Task: estimate the ML-r2SCAN+rVV10 result for AgMg2AlTe4 (Pmn2_1) (temperature: 300).
Answer: Tr(κL)/3 of the isotopically pure material at room temperature (BTE, r2SCAN functional) 2.18 W/m·K

Q: What does ML-r²SCAN give for YScTe3 (Cmcm)?
A: The Tr(κL)/3 of the isotopically pure material at room temperature (BTE, r2SCAN functional) is 1.57 W/m·K.